## rhombohedral CsK2Ag3Sb2 [R-3m]
ML-r2SCAN+rVV10 results
valence-band hole effective mass: 0.69 m_0

## Hf4CoPtC6 [P3m1]
ML-DFT (r2SCAN) results
formation energy: -0.54 eV atom⁻¹

## amorphous B70Si19La11 oxide
ML-r2SCAN with HSE06's shift results
remark: a learned potential made the glass; this method failed a lab check
estimated Tauc gap: 6.83 eV

## SmAlO [P4/nmm], (101) surface
ML-DFT (r2SCAN) results
work function: 2.96 eV

## delafossite PtCoO2(01-12) covered by tetragonal Mn2Au(001)
ML-r2SCAN+rVV10 results
remark: this method failed a lab check
work per unit area to separate the interface into two free surfaces: 2.96 J m-2

## tantalum yttrium oxide glass (Ta0.61Y0.39O2.11)
ML-r2SCAN+rVV10 results
remark: a learned potential made the glass
Young modulus: 102 GPa

## orthorhombic SrMg2(VO4)2 [Pmm2]
ML-DFT (r2SCAN) results
electron effective mass: 8.7 m_0

## HfSi/H-terminated diamond(111) stack
ML-r2SCAN with HSE06 band edges results
remark: this method failed a lab check
electron barrier height: 4.63 eV

## P42/mnm ZnSb2O6(101) on P63/mmc WSe2(0001)
ML-r2SCAN+rVV10 results
remark: this method failed a lab check
work per unit area to separate the interface into two free surfaces: 0.39 J m-2

## tetragonal Sr2SnO4 [I4/mmm], Sr vacancy (V_Sr) diffusion, ion charge: 2, path: the easiest
ML-r2SCAN on a learned potential's paths results
activation barrier for hopping: 1.34 eV

## ZnCo4CuO8 [P-1], (010) surface
ML-r2SCAN+U results
VBM depth below vacuum: 5.75 eV

## CaCd deposited on a-ZrO2, interfacial oxygen 2 nm⁻²
ML-DFT (r2SCAN) results
remark: a learned potential made the glass; this method failed a lab check
effective work function: 3.54 eV